Values estimated by a neural network for real and hypothetical materials (not first-principles results)

| crystal | space group | functional | bulk modulus K [GPa] |
|---|---|---|---|
| orthorhombic Sc₄GeAs₃ | Cmmm | ML-DFT-r2SCAN | 87 |